Surrogate-model predictions

| Crystal | Case | Method | Result |
|---|---|---|---|
| c-In2O3 | Zn_In substitutional defect next to substitutional Sr on the In site | estimated HSE06 | complex binding energy with E_F at the host's own trapped hole's level 0.84 eV |
| wurtzite AlN | substitutional In on the Al site and Hf substituting for Al side by side | estimated HSE06 | complex binding energy, Hf_Al(+1) + In_Al(0) → Hf_Al–In_Al(+1) -0.02 eV |